Surrogate-model predictions

compound	method	remark	work of separation [J/m²]
hexagonal Ho(10-10)/monoclinic Nb6C5(110) junction	estimated r2SCAN+rVV10	-	4
kagome CoSn(10-10)/1T'-MoTe2(001) junction	estimated r2SCAN+rVV10	-	0.94
hexagonal La(0001)/orthorhombic Zr2Se(010) junction	estimated r2SCAN+rVV10	-	2.24
hexagonal Tc(0001)/CsCl-type TmTl(111) junction	estimated r2SCAN+rVV10	-	3.03
tetragonal SrTiN2(001)/cubic NbRuSb(100) junction	estimated r2SCAN+rVV10	-	1.21
orthorhombic MgTi2O5(110)/orthorhombic AlGaN2(100) [wurtzite (11-20)] junction	estimated r2SCAN+rVV10	-	2.2
c-BN(111)A/rhombohedral CaCO3(0001) junction	estimated r2SCAN+rVV10	-	1.64
δ-Ni2Si(100)/cubic LaRu2(110) junction	estimated r2SCAN+rVV10	-	4.16
pyrochlore Bi2Ru2O7(100)/bcc Ta(100) junction	estimated r2SCAN+rVV10	-	5.06
P-421c Pd4Se(100) on Fd-3m HfW2(110)	estimated r2SCAN+rVV10	-	5.3
cubic ScAl3(100)/cubic BaSnO3(110) junction	estimated r2SCAN+rVV10	this method failed a lab check: work of separation	2.48
cubic YH2(110)/orthorhombic Sc2Se3(001) junction	estimated r2SCAN+rVV10	this method failed a lab check: work of separation	1.34
hexagonal SrPd5(10-10)/fcc Rh(100) junction	estimated r2SCAN+rVV10	-	3.64
fcc Al(110)/orthorhombic Y3Ge5(001) junction	estimated r2SCAN+rVV10	-	1.69
Im-3m Fe(110) on Fd-3m Fe3O4(110)	estimated r2SCAN+rVV10	-	3.12
rock-salt InTe(111)/monoclinic TaTe2(20-1) junction	estimated r2SCAN+rVV10	-	0.5
C15 YNi2(100)/tetragonal Mo5Si3(100) junction	estimated r2SCAN+rVV10	-	4.07
L12 ScRh3(100)/orthorhombic Pd7Se4(010) junction	estimated r2SCAN+rVV10	-	3.03
hexagonal Ti5Si3(10-11)/CrB-type TaB(111) junction	estimated r2SCAN+rVV10	-	4.69
fcc Pt(110)/hexagonal Ta2GaC(0001) junction	estimated r2SCAN+rVV10	-	6.24
cubic ZnAl2O4(110)/tetragonal InGaSb2(100) [zincblende (110)] junction	estimated r2SCAN+rVV10	-	0.58
Cmcm Pd3Te2(010) on Pm-3m NbIr3(110)	estimated r2SCAN+rVV10	-	3.63
monoclinic Hf2Te(100)/pyrochlore Ca2Nb2O7(110) junction	estimated r2SCAN+rVV10	this method failed a lab check: work of separation	1.25
tetragonal WSi2(110)/trigonal Sc2C(0001) junction	estimated r2SCAN+rVV10	-	3.56
tetragonal TiGa3(101)/AuCu3-type TmIn3(110) junction	estimated r2SCAN+rVV10	-	2.22
orthorhombic Ag3PS4(100)/tetragonal CaMoO4(101) junction	estimated r2SCAN+rVV10	-	0.51
cubic BaMoO3(100)/orthorhombic Pb2OClF(010) junction	estimated r2SCAN+rVV10	this method failed a lab check: work of separation	0.67
tetragonal CuMnAs(001)/cubic BaO(100) junction	estimated r2SCAN+rVV10	this method failed a lab check: work of separation	1.22
tetragonal BaO2(110)/hexagonal CdSe(10-10) junction	estimated r2SCAN+rVV10	-	0.47
tetragonal CoSn2(101)/cubic YPt3(100) junction	estimated r2SCAN+rVV10	-	3.04
film of Ir(111) on CaZrO3(001) (orthorhombic perovskite type)	estimated r2SCAN+rVV10	this method failed a lab check: a work of adhesion's change between two substrates	1.55
TaN(10-10) [P-6m2]/orthorhombic ScGe(010) junction	estimated r2SCAN+rVV10	-	1.99